Machine-learning estimates, not calculations

Fm-3m SrS(100) on I-42d CuInTe2(001)
functional: ML-r2SCAN+rVV10
work of separation W_sep: 0.38 J/m²

I4_1/amd TiO2(101) on R-3 CaPdF6(01-12)
functional: ML-r2SCAN+rVV10
work of separation W_sep: 0.62 J/m²